Machine-learning estimates, not calculations

compound	functional	remark	interfacial work of separation [J/m^2]
Pm-3m YPd3(100) on P-62m CaP(10-10)	ML-predicted r²SCAN+rVV10	this method failed a lab check: work of separation	2.45